Neural-network predictions for real and hypothetical materials (not first-principles results):

Q: What does ML-r²SCAN+rVV10 give for I41/amd Mo2N(001) on Pnma LaRhO3(110) (remark: this method failed a lab check)?
A: The ideal work of separation is 2.96 J m⁻².

Task: estimate the ML-r2SCAN meta-GGA result for the RbAlAsSe4(110) surface (space group I-42d).
Answer: IP 5.20 eV

Task: estimate the ML-RPBE result for the ordered Mg0.5Zn1.5Ni13PdIn4N4(001) surface (space group Pm).
Answer: ΔE_H (RPBE) -0.23 eV

Q: What does ML-r2SCAN meta-GGA give for amorphous Sn–Sb–Se (10 at.% Sn, 19 at.% Sb and 71 at.% Se) (remark: a learned potential made the glass)?
A: The static relative permittivity εr is 19.4.

Q: What does ML-r2SCAN meta-GGA give for intermetallic Y2Ag2Au (space group I-43m)?
A: The unscreened plasma frequency is 3.37 eV.

Task: estimate the ML-PBE0 result for MoO2F (space group I4/mcm).
Answer: heat of formation -2.14 eV atom⁻¹

Q: What does ML-r²SCAN+rVV10 give for P4/mmm CuAu(101) on Pn-3m Cu2O(110) (remark: this method failed a lab check)?
A: The ideal work of separation is 1.73 J m⁻².

Task: estimate the ML-r²SCAN+rVV10 result for amorphous P0.59Mg0.41Ox (remark: a learned potential made the glass).
Answer: energy of formation from the elements -2.67 eV atom⁻¹